crystal & space group & case & theory & remark & result \\
\hline
triclinic YScZrO5 & No. 1 & - & ML-r2SCAN0 & - & electronic contribution to the dielectric constant 3.64 \\
rhombohedral LaYSe2Br2 & No. 166 & - & ML-HSE & - & estimated bandgap energy 3.33 eV \\
triclinic YRu4B4 & No. 1 & B and Ru on each other's sites, charge: 0 & ML-r²SCAN & - & energy required to interchange two atoms on nearby lattice sites 3.01 eV \\
Ba0.5Ca0.5Hf0.25Sn0.75O3/calcium stannate heterojunction, pseudomorphic on CaZr0.5Ge0.5O3(001) & - & - & an ML model of a dielectric-dependent hybrid with spin–orbit coupling & this method failed a lab check & conduction band offset of CaSnO3 with respect to Ba0.5Ca0.5Hf0.25Sn0.75O3 -0.40 eV \\
KNbTeO6 & Ima2 & - & ML-HSE & - & estimated bandgap energy 4.26 eV \\
orthorhombic Zr2I3Br & No. 31 & - & ML-r2SCAN+U+rVV10 & - & m_h* 0.80 m₀ \\
glassy AlSiLaZrON (27.2 at.% Al, 7.1 at.% Si, 5.4 at.% La, 2.1 at.% Zr, 40.2 at.% O and 18.1 at.% N) & - & - & ML-r2SCAN+rVV10 & a learned potential made the glass & mass density (ρ) 3.79 g/cm^3 \\
Ag2Ni(SO4)2 & P-1 & - & ML-r²SCAN & - & m_h* 4.9 m₀ \\